These calculated values have been blurred a little, so none is exact

Formula & Space group & Case & Functional & Remark & Result \\
\hline
CaF2 & Fm-3m & vacancy of Ca next to a vacancy of F & approximate HSE06 & - & association energy (positive if bound) for Fermi energy at the conduction band edge -0.51 eV \\
alpha-quartz SiO2 & P3221, no. 154 & Al–H complex (Al_Si–H_i) & approximate HSE06 & Al_Si–H_i(-2) is lower with its parts further apart & association energy (positive if bound) for (Al_Si-H_i) (q = -2) from Al_Si (q = -1) + H_i (q = -1) -1.4 eV \\
AlN & - & C–Zn complex (C_N–Zn_Al) & approximate HSE06 & C_N–Zn_Al(+4) can rearrange into a lower defect; C_N–Zn_Al(+4) may not be converged; C_N–Zn_Al(+3) has rearranged away from the named sites & E(4+/3+) - E_VBM 1.08 eV \\
CdTe & - & Ru_i migration, q=+2, unpaired electrons: 4 & approximate r²SCAN & The search reached its limit of time before it had tried every likely hop, so a lower path is likelier than usual & migration energy (Em) for three-dimensional transport 0.12 eV \\